Approximate values from a learned model for materials that may not exist.

MgRh2Pb2 (space group P-3m1, No. 164), (10-11) facet; ML-RPBE; Ead of O using RPBE: 0.60 eV